Learned estimates of DFT results for possibly hypothetical materials (not first-principles results).

With ML-r²SCAN, we obtain for the (102) surface of KTaN2 (Pbca) an ionization energy of 2.92 eV.

Calculations on the (100) surface of TaO(BO3) (P-1) with ML-r²SCAN yield an ionization energy of 7.84 eV.

With ML-r2SCAN+U, we obtain for a (110)-oriented surface of chromium vanadate (CrVO4) (No. 12) an ionization energy of 6.39 eV.

With ML-r²SCAN, we obtain for a (001)-oriented surface of Br7K3Mn2 (No. 139) an ionization energy of 5.68 eV.

Calculations on a (10-1)-oriented surface of CaNi2O4 (No. 11) with ML-r²SCAN yield an ionization energy of 4.45 eV.

Calculations on a (103)-oriented surface of AuBr4Tl2 (No. 123) with ML-r2SCAN+rVV10 yield an ionization energy of 6.00 eV.

Calculations on a (110)-oriented surface of AcLaO6Tl2 (No. 123) with ML-r²SCAN yield an ionization energy of 5.64 eV.

With ML-r2SCAN+rVV10, we obtain for a (01-12)-oriented surface of Cu3FK2S2 (No. 166) an ionization energy of 3.57 eV.

Calculations on a (100)-oriented surface of Cs2Mg2S12W3 (No. 198) with ML-r²SCAN yield an ionization energy of 5.70 eV.

Calculations on a (001)-oriented surface of O15Sr8 (No. 12) with ML-r²SCAN yield an ionization energy of 4.82 eV.

With ML-r²SCAN, we obtain for the (10-1) surface of SmV2O6 (C2/m) (remark: 4f levels left out) an ionization energy of 5.18 eV.

Calculations on a (01-12)-oriented surface of F6NiTi (No. 225) with ML-r²SCAN yield an ionization energy of 8.46 eV.

With ML-r2SCAN+U, we obtain for the (100) surface of PdV2O6 (P42/mnm) an ionization energy of 6.91 eV.

With ML-r2SCAN+rVV10, we obtain for a (0001)-oriented surface of In2SeSr2Te4 (No. 164) an ionization energy of 5.20 eV.

With ML-r2SCAN+rVV10, we obtain for the (100) surface of CsGaO2 (Cm) an ionization energy of 3.80 eV.

Calculations on a (001)-oriented surface of Hg5S16Te4Zn15 (No. 4) with ML-r²SCAN yield an ionization energy of 5.73 eV.

Calculations on a (71-1)-oriented surface of beryllium sulfate (BeSO4) (No. 12) with ML-r2SCAN+rVV10 yield an ionization energy of 8.45 eV.

Calculations on a (010)-oriented surface of MnO6Sn2Zn (No. 14) with ML-r²SCAN yield an ionization energy of 5.29 eV.

With ML-r²SCAN, we obtain for the (80-1) surface of Cu4Ca4BaO9 (C2/m) an ionization energy of 3.85 eV.

With ML-r²SCAN, we obtain for a (0001)-oriented surface of B4CNaP3 (No. 187) an ionization energy of 1.48 eV.

With ML-r²SCAN, we obtain for a (001)-oriented surface of lithium metathioborate (LiBS2) (No. 122) an ionization energy of 5.98 eV.

Calculations on a (10-11)-oriented surface of boron monosulfide (BS) (No. 166) with ML-r2SCAN+rVV10 yield an ionization energy of 5.81 eV.

Calculations on a (11-20)-oriented surface of strontium aluminate (SrAl2O4) (No. 160) with ML-PBEsol yield an ionization energy of 5.32 eV.

Calculations on the (01-1) surface of CuSc2TeO6 (P-1) with ML-r²SCAN yield an ionization energy of 5.44 eV.

With ML-r2SCAN+rVV10, we obtain for the (11-20) surface of Be4Te3S (P3m1) an ionization energy of 5.55 eV.

Calculations on a (10-10)-oriented surface of GeO8Pb6 (No. 186) with ML-r²SCAN yield an ionization energy of 5.26 eV.

Calculations on a (001)-oriented surface of Ba3Ca4O7 (No. 71) with ML-r2SCAN+rVV10 yield an ionization energy of 3.19 eV.

With ML-r²SCAN, we obtain for the (130) surface of SrBeZr2N4 (Cmcm) an ionization energy of 3.52 eV.

Calculations on a (1-20)-oriented surface of O4SbTa (No. 2) with ML-r²SCAN yield an ionization energy of 6.60 eV.

With ML-r²SCAN, we obtain for a (10-14)-oriented surface of BaF8PbTe2 (No. 166) an ionization energy of 6.28 eV.

With ML-r²SCAN, we obtain for the (110) surface of Rb2KScH6 (Fm-3m) an ionization energy of 4.92 eV.

Calculations on a (010)-oriented surface of triphosphorus pentanitride (P3N5) (No. 33) with ML-r²SCAN yield an ionization energy of 7.10 eV.